ML-r²SCAN+U predicts that Tl2Ba2SrCu2O8 [I4/mmm, tetragonal] has a predicted band gap of 0.21 eV.
ML-r2SCAN meta-GGA gives the Pt(Ir) alloy at 800 K a free energy of segregation to grain boundaries of 0.05 eV.